A fitted model's guesses for real and hypothetical materials (not calculations):

- La₆Pt₂Si₃S (C2/m, no. 12): ML-r2SCAN+rVV10 bare plasma frequency ωpl 1.88 eV
- Nb13Au3 (Amm2): ML-r²SCAN bare plasma frequency ωpl 3.95 eV